Properties predicted by machine learning for real and hypothetical materials.

[ML-DFT-r2SCAN] ScCo₂SiRe [#107]: enthalpy of formation = -0.37 eV per atom
[ML-DFT-r2SCAN] UTi₂In₂Rh₄ [#1]: enthalpy of formation = -0.65 eV per atom